Estimates for ideal, clean interfaces

| compound | functional | remark | ideal work of separation [J m-2] |
|---|---|---|---|
| Zr5Al3C(10-10)/Ti(10-11) junction | estimated r2SCAN+rVV10 | - | 3.76 |
| Al(110)/HfB12(110) junction | estimated r2SCAN+rVV10 | - | 2.91 |
| RbTbSe2(10-14)/SrMg2Bi2(0001) junction | estimated r2SCAN+rVV10 | - | 0.67 |
| VRh3(110)/Ti3SiC2(0001) junction | estimated r2SCAN+rVV10 | - | 5.48 |
| Pm-3n V3Sb(110) on Fm-3m Ca(111) | estimated r2SCAN+rVV10 | - | 2.31 |
| TaC(100)/MgH2(100) junction | estimated r2SCAN+rVV10 | this method failed a lab check: work of separation | 1.58 |
| Fm-3m Rb2O(111) on P63mc AlN(11-20) | estimated r2SCAN+rVV10 | - | 0.4 |
| RbLaS2(0001)/CaAl4O7(110) junction | estimated r2SCAN+rVV10 | - | 0.6 |